Rough figures, taken from calculations and perturbed at random.

We consider a Ti2O3(0001)/CuBS2(103) Schottky contact (remark: this method failed a lab check: a barrier's change between two metals on one substrate), for which the approximate r2SCAN+rVV10 with HSE06 band edges p-SBH is 1.42 eV.
Going by approximate r2SCAN with HSE06 band edges, the p-SBH for Ta3Sn on 6H-SiC(0001) (remark: this method failed its lab check) should be about 2.7 eV.
The approximate r2SCAN+rVV10 with HSE06 band edges result for the p-SBH of Im-3m Fe(110) on I-42d SiO2(110) (remark: this method failed a lab check: a barrier's change between two metals on one substrate) is 4.63 eV.
The approximate r2SCAN with HSE06 band edges p-SBH for Mo3Ga on Ge(111) (remark: this method failed its lab check) is about 0.26 eV.
The approximate r2SCAN with HSE06 band edges data give the p-SBH for Li on β-Ga2O3(010) (remark: this method failed its lab check) as about 4.33 eV.
Turning to Hf2Cu on AlP(110) (remark: this method failed its lab check), the approximate r2SCAN with HSE06 band edges p-SBH amounts to 2.12 eV.
In approximate r2SCAN with HSE06 band edges, the p-SBH associated with ScZn on ZnO(10-10) (remark: this method failed its lab check) is 3.2 eV.
We report the approximate r2SCAN with HSE06 band edges p-SBH for TiH2 on Ge(001) (remark: this method failed its lab check) as -0.10 eV.
We consider the Ir(110)–1L-HfSe2 interface (remark: the sheet didn't stay whole; this method failed a lab check: a barrier's change between two contacts, against spectra), for which the approximate r2SCAN+rVV10 with HSE06 band edges p-SBH is 0.44 eV.
Next is the RuO2(110)–1L-MoS2 interface (remark: this method failed a lab check: a barrier's change between two contacts, against spectra), where approximate r2SCAN+rVV10 with HSE06 band edges puts the p-SBH at 1.2 eV.
Using approximate r2SCAN+rVV10 with HSE06 band edges, we find that the p-SBH for a NiGe(101)/Mg2Si(111) Schottky contact (remark: this method failed a lab check: a barrier's change between two metals on one substrate) is 1.1 eV.
Going by approximate r2SCAN+rVV10 with HSE06 band edges, the p-SBH for Fm-3m Pt(111) on P-3m1 SrMg2As2(0001) (remark: this method failed a lab check: a barrier's change between two metals on one substrate) should be 0.5 eV.
The approximate r2SCAN with HSE06 band edges data give the p-SBH for LaNi5 on ZnO(0001) (remark: this method failed its lab check) as 3.5 eV.
The p-SBH obtained with approximate r2SCAN with HSE06 band edges for NbC on Si(110) (remark: this method failed its lab check) is 0.8 eV.
Result for monolayer ZrS2 on Mo(111) (remark: the sheet didn't stay whole; this method failed a lab check: a barrier's change between two contacts, against spectra), approximate r2SCAN+rVV10 with HSE06 band edges level, p-SBH: about 1.71 eV.
The entry for a Pt2Si(112)/Bi2O2Se(103) Schottky contact (remark: this method failed a lab check: a barrier's change between two metals on one substrate) records the approximate r2SCAN+rVV10 with HSE06 band edges p-SBH as about 1.5 eV.
